{"compound": "Bi₅S₃Te₃Y", "space_group": "C2/m", "method": "ML-r²SCAN+rVV10", "ωp [eV]": 2.4}
{"compound": "Al₃Au₂Sr", "space_group": "C2/m", "method": "ML-r2SCAN", "ωp [eV]": 4.4}
{"compound": "Mn₅SiTi₆", "space_group": "Pmmn", "method": "ML-r2SCAN", "ωp [eV]": 2.8}
{"compound": "AlZn₃Zr₂", "space_group": "P6₃/mmc", "method": "ML-r2SCAN", "ωp [eV]": 3.3}
{"compound": "B₈Fe₂₀Ga₄Hf₃", "space_group": "Cmmm", "method": "ML-r2SCAN", "ωp [eV]": 2.5}
{"compound": "Co₃Ga₂₂", "space_group": "C2/m", "method": "ML-r2SCAN", "ωp [eV]": 3.7}
{"compound": "CdPd₂ScY₄", "space_group": "I4/mcm", "method": "ML-r2SCAN", "ωp [eV]": 2.2}
{"compound": "Al₃Pd₂Sc", "space_group": "P6/mmm", "method": "ML-r2SCAN", "ωp [eV]": 5.0}
{"compound": "Ag₅Ca₆", "space_group": "P31m", "method": "ML-r2SCAN", "ωp [eV]": 3.3}
{"compound": "Ge₃Li₃Ta₂", "space_group": "P6₃/mcm", "method": "ML-r2SCAN", "ωp [eV]": 2.6}
{"compound": "MoSr₃Te₅", "space_group": "P1̄", "method": "ML-r²SCAN+rVV10", "ωp [eV]": 0.7}
{"compound": "Ga₃GeNi₄", "space_group": "P4/mmm", "method": "ML-r2SCAN", "ωp [eV]": 6.2}
{"compound": "BeCo₇Si₃", "space_group": "R3m", "method": "ML-r2SCAN", "ωp [eV]": 4.5}
{"compound": "Au₆Hf₂Y", "space_group": "P6/mmm", "method": "ML-r2SCAN", "ωp [eV]": 4.5}
{"compound": "Ag₃Ge₂Pt₆ScY₄", "space_group": "P4/nmm", "method": "ML-r2SCAN", "ωp [eV]": 3.6}
{"compound": "InNi₄Zn₃", "space_group": "R3̄m", "method": "ML-r2SCAN", "ωp [eV]": 6.1}
{"compound": "Cr₅Si₂Te₂", "space_group": "Cmce", "method": "ML-r²SCAN+rVV10", "ωp [eV]": 1.2}
{"compound": "Ca₅Cu₃Fe₂O₂₀V₄", "space_group": "P4/mmm", "method": "ML-r²SCAN+U", "ωp [eV]": 1.0}
{"compound": "AgF₅Rh", "space_group": "C2/c", "method": "ML-r2SCAN", "ωp [eV]": 1.1}
{"compound": "Al₈Fe₃Pt₉Zr₄", "space_group": "P2₁", "method": "ML-r2SCAN", "ωp [eV]": 1.8}
{"compound": "AlGa₃O₃", "space_group": "P6₃/mmc", "method": "ML-r2SCAN", "ωp [eV]": 4.2}
{"compound": "As₄Hf₃Zr", "space_group": "P3m1", "method": "ML-r2SCAN", "ωp [eV]": 2.9}
{"compound": "Ni₅Pt₂Y", "space_group": "I4/mmm", "method": "ML-r2SCAN", "ωp [eV]": 3.9}
{"compound": "Ga2Co8Ni4Rh3", "space_group": "Cm", "method": "ML-r2SCAN", "ωp [eV]": 4.4}